Estimates, from a fitted model

For each compound: ML-estimated band gap [eV]; ML-estimated formation enthalpy [eV/atom]
CdCaSiTe<sub>4</sub> 1.54 -0.71
Li<sub>0.5</sub>Cd<sub>0.6</sub>Ge<sub>1.5</sub>Ga<sub>0.4</sub>N<sub>3</sub> 2.90 -0.36
CdYCsS<sub>3</sub> 3.25 -1.69
Cd<sub>0.96</sub>Co<sub>0.04</sub>Sb<sub>6</sub>O<sub>8</sub>I<sub>4</sub> 2.37 -1.14
Ca3Ga2N4 2.90 -0.94
GaAs<sub>0.69</sub>P<sub>0.31</sub> 1.80 -0.46
K<sub>0.5</sub>Rb<sub>1.5</sub>Te 2.72 -1.20
LiNdS<sub>2</sub>O<sub>8</sub> [C2/m] 7.32 -2.35
Zn<sub>2</sub>GeSe<sub>4</sub> 2.11 -0.64
Na2Zn(SiSe3)2 [Cc] 2.97 -0.89
AgZn<sub>3</sub>Al<sub>0.1</sub>Ga<sub>0.9</sub>S<sub>5</sub> 2.93 -0.88
TlSn0.78Ge0.22Br3 2.44 -0.85
Pb<sub>0.46</sub>Ge<sub>0.54</sub>Se 0.80 -0.41
MnMgLa<sub>2</sub>O<sub>6</sub> 2.30 -3.19
LiSb3PbO6 2.83 -1.51
InN<sub>0.9</sub>O<sub>0.1</sub> 1.08 -0.20
Gd<sub>3</sub>Mg<sub>0.5</sub>Si<sub>0.96</sub>As<sub>0.04</sub>S<sub>7</sub> 2.77 -1.89
Sr<sub>2</sub>PCl 2.16 -1.91
Lu<sub>0.6</sub>Yb<sub>0.4</sub>VO<sub>4</sub> 3.62 -3.16
Zn<sub>0.78</sub>Ca<sub>0.22</sub>O 3.47 -2.10
Fe<sub>2</sub>Sr<sub>3</sub>Dy<sub>2</sub>S<sub>2</sub>O<sub>5</sub> 1.57 -2.70
BiSHO 1.76 -0.75
Zn<sub>0.02</sub>Mn<sub>0.98</sub>Ga<sub>2</sub>Se<sub>4</sub> 2.55 -0.79
BiAgCs<sub>2</sub>F<sub>6</sub> [Fm-3m] 3.62 -2.38
Ba6La0.06As0.94B3S12 2.97 -1.62
In<sub>4</sub>Ti<sub>3</sub>Sm<sub>3</sub>Rb<sub>3</sub>O<sub>18</sub> 3.45 -2.79
AlCdAsSe [R3m] 2.06 -0.67
Ba<sub>2.67</sub>Y<sub>0.33</sub>Sn<sub>0.2</sub>In<sub>2.8</sub>Se<sub>8</sub> 2.13 -1.42
In<sub>3</sub>Bi<sub>0.02</sub>Al<sub>4.98</sub>O<sub>12</sub> 4.86 -2.85
CdLi<sub>2</sub>O<sub>2</sub> 3.78 -1.76
AlCrCl<sub>4</sub> 2.82 -1.51
Mn<sub>0.83</sub>Si<sub>0.0465</sub>Ge<sub>0.8835</sub>Bi<sub>1.99</sub>Te<sub>5</sub> 0.26 -0.25